Calculated results with some random noise added

compound & symmetry & case & theory & remark & result \\
\hline
bixbyite In$_2$O$_3$ & - & pair made of a Ge substitutional on In and a W substitutional on In & approximate HSE & - & transition level above valence band (+4/+2) 2.25 eV \\
cubic O$_3$Y$_2$ & Ia-3 & pair made of a Hf substitutional on Y and a vacant O site & approximate HSE & - & transition level above valence band (+3/+2) 2.8 eV \\
BN & F-43m & Mg on B's site next to O on N's site & approximate HSE & at or just beyond a band edge in HSE06 & transition level above valence band (0/-2) 5.75 eV \\
monoclinic HfO$_2$ & - & pair made of a Sc substitutional on Hf and a Cu interstitial & approximate HSE & - & transition level above valence band (0/-2) 5.42 eV \\
w-AlN & - & pair made of a Ca substitutional on Al and a vacant Al site & approximate HSE & Ca_Al–v_Al(+2) can rearrange into a lower defect; the host may rearrange around Ca_Al–v_Al(+2); Ca_Al–v_Al(+1) can rearrange into a lower defect; the host may rearrange around Ca_Al–v_Al(+1); Ca_Al–v_Al can rearrange into a lower defect & transition level above valence band (+2/+1) 0.74 eV \\
wurtzite GaN & - & pair made of a F interstitial and a F interstitial & approximate HSE & - & transition level above valence band (-1/-2) 2.48 eV \\
zincblende AsGa & F-43m & pair made of a Cu substitutional on Ga and a Sn substitutional on Ga & approximate HSE & at or just beyond a band edge in HSE06 & transition level above valence band (+1/0) 0.02 eV \\
zincblende AsB & - & pair made of As on the B site and a Be substitutional on B & approximate HSE & - & transition level above valence band (0/-1) 1.22 eV \\
4H-CSi & P6$_3$mc & pair made of a Cl substitutional on C and a vacant C site & approximate HSE & Cl_C–v_C(+1) has rearranged away from the named sites; Cl_C–v_C(0) has rearranged away from the named sites & transition level above valence band (+1/0) 2.48 eV \\
bromellite (BeO) & - & pair made of a F substitutional on O and a vacant Be site & approximate HSE & - & transition level above valence band (+2/+1) 0.18 eV \\
corundum (Al$_2$O$_3$) & - & pair made of a Ca substitutional on Al and a N substitutional on O & approximate HSE & Ca_Al–N_O(+4) can rearrange into a lower defect; Ca_Al–N_O(+4) may not be converged; the host may rearrange around Ca_Al–N_O(+2); the host may rearrange around Ca_Al–N_O(+4) & transition level above valence band (+4/+2) -0.02 eV \\
cuprite Cu$_2$O & - & pair made of a Cl substitutional on O and a Mg substitutional on Cu & approximate HSE & Cl_O–Mg_Cu(0) can rearrange into a lower defect; Cl_O–Mg_Cu can rearrange into a lower defect & transition level above valence band (+1/0) 0.36 eV \\
ordered Hf$_{0.5}$Zr$_{0.5}$O$_2$ & Pc & pair made of a Si substitutional on Hf and a Sr substitutional on Hf, an ordered alloy & approximate HSE & the host may rearrange around Si_Hf–Sr_Hf(0) & transition level above valence band (0/-2) 1.67 eV \\
diamond cubic Si & Fd-3m & In on a lattice site & approximate HSE & - & transition level above valence band (0/-1) 0.14 eV \\
C & Fd-3m & Al on C's site & approximate HSE & - & transition level above valence band (0/-1) 0.69 eV \\
β-Ga2O3 & C2/m & N on O's site next to a vacancy of Ga & approximate HSE & N_O–v_Ga(-4) may not be converged; N_O–v_Ga can rearrange into a lower defect & transition level above valence band (-3/-4) 3.72 eV \\